Estimates for ideal, clean interfaces

According to estimated r2SCAN+rVV10, Fm-3m LaMg3(111) on Ccce AuSn4(010) has a work per unit area to separate the interface into two free surfaces of 2.14 J m-2.
According to estimated r2SCAN+rVV10, P42/mnm MgH2(110) on Fm-3m Li2Se(110) has a work per unit area to separate the interface into two free surfaces of 0.46 J m-2.
At the estimated r2SCAN+rVV10 level, K2PtCl4(001) [P4/mmm] with a Na2Se(110) [Fm-3m] overlayer shows a work per unit area to separate the interface into two free surfaces of 0.23 J m-2.
According to estimated r2SCAN+rVV10, I4/mmm SrO2(001) on I4mm BaSrTi2O6(110) [perovskite (100)] has a work per unit area to separate the interface into two free surfaces of 0.61 J m-2.
At the estimated r2SCAN+rVV10 level, Ga(010)/C49-structured TiSi2(010) (remark: this method has passed no lab check, and failed one on pairs that react) shows a reversible work per unit area to separate the interface into two free surfaces of 2.16 J m-2.
At the estimated r2SCAN+rVV10 level, LaGaO3(110) [Pnma] with a Ti3Al(10-10) [P63/mmc] overlayer (remark: this method failed a lab check: work of separation) shows a work per unit area to separate the interface into two free surfaces of 3.22 J m-2.
According to estimated r2SCAN+rVV10, P63/mmc Ru(0001) on Fm-3m SnTe(111) (remark: this method failed a lab check: work of separation) has a work per unit area to separate the interface into two free surfaces of 1.33 J m-2.
According to estimated r2SCAN+rVV10, SiC(100) [F-43m] with a GaSb(100) [F-43m] overlayer has a work per unit area to separate the interface into two free surfaces of 3.26 J m-2.
At the estimated r2SCAN+rVV10 level, I4/mmm MoSi2(001) on I4/mmm Ca4P2O(001) (remark: this method failed a lab check: work of separation) shows a work per unit area to separate the interface into two free surfaces of 1.19 J m-2.
At the estimated r2SCAN+rVV10 level, Pm-3m VTc(100) on Fd-3m La2Sn2O7(100) (remark: this method failed a lab check: work of separation) shows a work per unit area to separate the interface into two free surfaces of 3.1 J m-2.
At the estimated r2SCAN+rVV10 level, NbB2(10-11) [P6/mmm] with a Pt(111) [Fm-3m] overlayer shows a work per unit area to separate the interface into two free surfaces of 4.03 J m-2.
At the estimated r2SCAN+rVV10 level, P2/c InTaO4(110) on F-43m ZnS(110) shows a work per unit area to separate the interface into two free surfaces of 1.13 J m-2.
At the estimated r2SCAN+rVV10 level, BaAg5(11-21) [P6/mmm] with an YZn(110) [Pm-3m] overlayer shows a work per unit area to separate the interface into two free surfaces of 1.85 J m-2.
At the estimated r2SCAN+rVV10 level, Na2PtO2(011) [Immm] with a B13C2(01-15) [R-3m] overlayer (remark: this method failed a lab check: work of separation) shows a work per unit area to separate the interface into two free surfaces of 1.31 J m-2.
According to estimated r2SCAN+rVV10, LiBr(100) [Fm-3m] with a NbIr3(110) [Pm-3m] overlayer (remark: this method failed a lab check: work of separation) has a work per unit area to separate the interface into two free surfaces of 1.17 J m-2.
According to estimated r2SCAN+rVV10, W(110) on HfSi2(101) (C49 structure) (remark: this method has passed no lab check, and failed one on pairs that react) has a reversible work per unit area to separate the interface into two free surfaces of 3.95 J m-2.
According to estimated r2SCAN+rVV10, AlTi4N3(0001) [P63/mmc] with a PtSn2(110) [Fm-3m] overlayer has a work per unit area to separate the interface into two free surfaces of 3.29 J m-2.
According to estimated r2SCAN+rVV10, I4/mmm WSi2(001) on Fm-3m AgBr(110) (remark: this method failed a lab check: work of separation) has a work per unit area to separate the interface into two free surfaces of 1.18 J m-2.
According to estimated r2SCAN+rVV10, Hf5Si3(10-11) [P63/mcm] with an Ag(110) [Fm-3m] overlayer has a work per unit area to separate the interface into two free surfaces of 2.77 J m-2.
At the estimated r2SCAN+rVV10 level, LiCl(100) [Fm-3m] with a BaMoO3(100) [Pm-3m] overlayer (remark: this method failed a lab check: work of separation) shows a work per unit area to separate the interface into two free surfaces of 0.74 J m-2.
According to estimated r2SCAN+rVV10, Cr3C(011) [Pnma] with a Ti2AlC(0001) [P63/mmc] overlayer has a work per unit area to separate the interface into two free surfaces of 4.71 J m-2.
According to estimated r2SCAN+rVV10, Fm-3m TbTe(100) on Ia-3 Sc2O3(100) (remark: this method failed a lab check: work of separation) has a work per unit area to separate the interface into two free surfaces of 1.17 J m-2.
At the estimated r2SCAN+rVV10 level, NiPS3(001) [C2/m] with a Pt(111) [Fm-3m] overlayer (remark: this method failed a lab check: work of separation) shows a work per unit area to separate the interface into two free surfaces of 1.38 J m-2.
At the estimated r2SCAN+rVV10 level, La2Pd2O5(100) [P42/m] with a Rh(100) [Fm-3m] overlayer (remark: this method failed a lab check: work of separation) shows a work per unit area to separate the interface into two free surfaces of 1.64 J m-2.
At the estimated r2SCAN+rVV10 level, Pm-3m ThRh3(100) on I4/m Ti4O5(100) shows a work per unit area to separate the interface into two free surfaces of 4.18 J m-2.
According to estimated r2SCAN+rVV10, P-3m1 Ta2C(0001) on P63/mmc Ti2InN(0001) has a work per unit area to separate the interface into two free surfaces of 5.9 J m-2.
At the estimated r2SCAN+rVV10 level, InAs(110) [F-43m] with a TbAsO4(100) [I41/amd] overlayer shows a work per unit area to separate the interface into two free surfaces of 0.55 J m-2.
According to estimated r2SCAN+rVV10, P6/mmm SrPd5(0001) on Pm-3m TbMg(100) has a work per unit area to separate the interface into two free surfaces of 4.01 J m-2.
According to estimated r2SCAN+rVV10, LaRh(001) [Cmcm] with an In(001) [I4/mmm] overlayer has a work per unit area to separate the interface into two free surfaces of 2.07 J m-2.
According to estimated r2SCAN+rVV10, MgSb2O6(100) [P42/mnm] with a BaS(100) [Fm-3m] overlayer has a work per unit area to separate the interface into two free surfaces of 0.94 J m-2.
At the estimated r2SCAN+rVV10 level, BP(110) [F-43m] with a Pd16S7(110) [I-43m] overlayer (remark: this method failed a lab check: work of separation) shows a work per unit area to separate the interface into two free surfaces of 2.65 J m-2.
At the estimated r2SCAN+rVV10 level, Al(110) [Fm-3m] with a PtAl(111) [P213] overlayer shows a work per unit area to separate the interface into two free surfaces of 3.42 J m-2.